Predictions of a model fitted to DFT for materials that may not exist

At the ML-r2SCAN+U and HSE06 level, PbTi2O5 (I-43m, cubic) shows an ε(0) of 29. At the ML-r²SCAN level, LaAlO3 (P6_3cm, hexagonal) shows an ε(0) of 18.